| Crystal | Space group | Case | Functional | Remark | Result |
|---|---|---|---|---|---|
| RhMg | C2/m | - | ML-DFT-r2SCAN | - | direction-averaged coefficient of linear thermal expansion (CLTE) at 300 K 11.1 ×10⁻⁶ K⁻¹ |
| junction between β-AlGa0.5In0.5O3 and β-Y2O3, strained to β-Ga2O3 (001) | - | - | an ML model of a dielectric-dependent hybrid with spin–orbit coupling | this method failed a lab check | band offset VBM(β-AlIn0.5Ga0.5O3) − VBM(β-Y2O3) 0.03 eV |
| junction between AlSb0.375As0.625 and In0.25Al0.75As0.75Sb0.25, strained to MgSe (001) | - | - | ML-HSE06 with spin–orbit coupling | this method failed a lab check | band offset CBM(In0.25Al0.75As0.75Sb0.25) − CBM(AlAs0.625Sb0.375) 0.07 eV |
| Be3Nb2N4 | P-6m2 | - | ML-DFT-r2SCAN | - | bulk modulus K 277 GPa |
| GdZrO3 | Pnma | (121) surface | ML-DFT-r2SCAN | - | surface energy 1.20 J/m^2 |
| amorphous SiO2/HfO2 with a mixed-oxide dipole layer (50% Ba, 50% V) | - | - | ML-DFT-r2SCAN | a learned potential made the glass; this method failed a lab check; the HfO2 is largely crystalline | ΔVt -0.775 V |
| Hf17MgZn2Ru6Pt10 | P3 | - | ML-DFT-r2SCAN | - | estimated bandgap energy 0.00 eV |
| amorphous SiO2/HfO2 with a mixed-oxide dipole layer (50% Ca, 50% Ra) | - | - | ML-DFT-r2SCAN | a learned potential made the glass; this method failed a lab check; the HfO2 is largely crystalline | ΔVt -1.051 V |
| Cs2SiP2 | Ibam | - | ML-r2SCAN and r2SCAN+rVV10 | - | static εr 9.5 |
| ZrSn4O10 | P-1 | - | ML-DFT-r2SCAN | - | average electron effective mass 0.30 m_e |
| InPO4 | Pban | (010) surface | ML-DFT-r2SCAN | - | surface energy 0.78 J/m^2 |
| Ge0.28Te0.48Se0.24 glass | - | - | ML-r2SCAN+rVV10 | a learned potential made the glass | volumetric mass density 5.01 g/cc |
| Te2Si | Pnma | (210) slab | ML-DFT-r2SCAN | - | surface energy 0.13 J/m^2 |
| amorphous Hf76Cu24 oxide | - | - | ML-r2SCAN+rVV10 | a learned potential made the glass | energy of formation ΔEf -3.31 eV atom⁻¹ |
| Ca2AcNbN4 | Pmn21 | temperature: 300 | ML-r2SCAN+rVV10 | - | isotopically pure average lattice thermal conductivity at 300 K (r2SCAN, BTE) 8.4 W m-1 K-1 |
| amorphous Si71Lu16P13 oxide | - | - | ML-DFT-r2SCAN | a learned potential made the glass | static k value 5.09 |
| parkerite-type Rh3Bi2S2 | - | (001) slab | ML-DFT-r2SCAN | - | surface energy 0.28 J/m^2 |
| tetragonal TaO2 (100)/tetragonal Ba2OTe (001) | - | - | ML-r2SCAN+rVV10 | this method failed a lab check | interface separation energy 0.50 J/m^2 |
| Sm6FeSi2Rh9 | Pmn21 | (110) surface | ML-DFT-r2SCAN | - | surface energy 1.57 J/m^2 |
| 4H-SiC (000-1) contacted by ScB2 | - | - | ML-r2SCAN with HSE06 band edges | this method failed a lab check | φBn 0.75 eV |
| SiOF2 | Amm2 | - | ML-r2SCAN+rVV10 | - | shear modulus G 15.8 GPa |
| Ge0.38As0.3Te0.26Se0.06 glass | - | - | ML-r2SCAN+rVV10 | a learned potential made the glass | energy of formation ΔEf 0.07 eV atom⁻¹ |
| HfIr6Si4 | P4mm | - | ML-DFT-r2SCAN | - | plasma frequency 3.75 eV |
| K2NaLiTe2 | Ibam | - | ML-r2SCAN+rVV10 | - | shear modulus G 11.4 GPa |